Approximate values: calculated results with some random noise added.

The approximate hybrid DFT (HSE06) functional places the relative solute energy in bulk Si0.5Ge0.5 (solute in bulk Si taken as zero) for Pb incorporated on Ge or Si sites at the boundary between the Si0.5Ge0.5 layer and the underlying Si(111) (1.95 x 10^14 cm^-2) (remark: the alloy is an ordered stand-in) at about 0.0 eV.
For the relative solute energy in bulk Si0.5Ge0.5 (solute in bulk Si taken as zero) of In incorporated on Ge or Si sites at the boundary between the Si0.5Ge0.5 layer and the underlying Si(111) (1.95 x 10^14 cm^-2) (remark: the alloy is an ordered stand-in), approximate DFT (r2SCAN) yields about -0.28 eV.
With exchange and correlation described by approximate DFT (r2SCAN), the E(dopant in Al0.5Ga0.5As) − E(dopant in GaAs) for Sn in place of Al or Ga at the interface of Al0.5Ga0.5As on GaAs(001) (1.56×10¹⁴ per cm²) is about -0.14 eV.
The predicted E(dopant in In0.25Ga0.75N) − E(dopant in GaN) for arsenic substituted for nitrogen at the interface of In0.25Ga0.75N grown on GaN(0001) (2.85 x 10^14 cm^-2), using approximate hybrid DFT (HSE06), is about -0.27 eV.
Here the E(dopant in In0.25Ga0.75N) − E(dopant in GaN) for S in place of N at the interface of In0.25Ga0.75N on GaN(0001) (2.85×10¹⁴ per cm²) is given by approximate hybrid DFT (HSE06) as -0.35 eV.
For Zn incorporated on Ge or Si sites at the boundary between the Si0.75Ge0.25 layer and the underlying Si(110) (1.19 x 10^14 cm^-2) (remark: the alloy is an ordered stand-in), the relative solute energy in bulk Si0.75Ge0.25 (solute in bulk Si taken as zero) expected from approximate DFT (r2SCAN) is about -0.2 eV.
Property: relative solute energy in bulk Si0.75Ge0.25 (solute in bulk Si taken as zero); system: N incorporated on Ge or Si sites at the boundary between the Si0.75Ge0.25 layer and the underlying Si(110) (1.19 x 10^14 cm^-2) (remark: another sort of site lies lower; the alloy is an ordered stand-in); approximate hybrid DFT (HSE06) value: -0.29 eV.
Applied to Se incorporated on Ge or Si sites at the boundary between the Si0.5Ge0.5 layer and the underlying Si(001) (1.69 x 10^14 cm^-2) (remark: the alloy is an ordered stand-in), approximate DFT (r2SCAN) gives the relative solute energy in bulk Si0.5Ge0.5 (solute in bulk Si taken as zero) as about 0.08 eV.
With exchange and correlation described by approximate DFT (r2SCAN), the E(dopant in In0.25Ga0.75As) − E(dopant in GaAs) for antimony substituted for arsenic at the interface of In0.25Ga0.75As grown on GaAs(001) (1.56 x 10^14 cm^-2) is about 0.08 eV.
Within approximate hybrid DFT (HSE06), the E(dopant in In0.5Ga0.5P) − E(dopant in GaAs) for substitutional Si on the Ga or In site at the In0.5Ga0.5P/GaAs(001) heterointerface (1.56 x 10^14 cm^-2) comes to -0.23 eV.
Note on substitutional Si on the Al or In site at the In0.5Al0.5As/InP(001) heterointerface (1.43 x 10^14 cm^-2): E(dopant in In0.5Al0.5As) − E(dopant in InP) with approximate DFT (r2SCAN) is 0.27 eV.
Going by approximate DFT (r2SCAN), the partitioning energy (bulk Si minus bulk Si0.75Ge0.25) for S in place of Ge or Si at the interface of Si on Si0.75Ge0.25(001) (1.66×10¹⁴ per cm²) (remark: the alloy is an ordered stand-in) should be about 0.03 eV.
Next is selenium substituted for arsenic at the interface of In0.5Al0.5As grown on In0.5Ga0.5As(001) (1.44 x 10^14 cm^-2), where approximate DFT (r2SCAN) puts the E(dopant in In0.5Al0.5As) − E(dopant in In0.5Ga0.5As) at about 0.14 eV.
Estimated relative solute energy in bulk GaAs (solute in bulk Ge taken as zero) for Cu as an interstitial at the interface of GaAs on Ge(001) (1.55×10¹⁴ per cm²) (remark: another sort of site lies lower) (approximate DFT (r2SCAN)): about 0.2 eV.
The approximate hybrid DFT (HSE06) number for the E(dopant in Al0.5Ga0.5As) − E(dopant in GaAs) of bismuth substituted for arsenic at the interface of Al0.5Ga0.5As grown on GaAs(001) (1.56 x 10^14 cm^-2) is about 0.1 eV.
Density functional theory with approximate hybrid DFT (HSE06) puts the relative solute energy in bulk Si0.5Ge0.5 (solute in bulk Si taken as zero) for Ga in place of Ge or Si at the interface of Si0.5Ge0.5 on Si(110) (1.19×10¹⁴ per cm²) (remark: the alloy is an ordered stand-in) at -0.24 eV.
If approximate hybrid DFT (HSE06) is used for manganese incorporated on aluminum, gallium or indium sites at the interface between In0.5Al0.5P and the In0.5Ga0.5P(001) substrate (1.55 x 10^14 cm^-2), the resulting E(dopant in In0.5Al0.5P) − E(dopant in In0.5Ga0.5P) is 0.0 eV.
Based on approximate hybrid DFT (HSE06), the E(dopant in In0.5Ga0.5As) − E(dopant in InP) for Fe in place of Ga or In at the interface of In0.5Ga0.5As on InP(001) (1.43×10¹⁴ per cm²) is estimated at 0.06 eV.
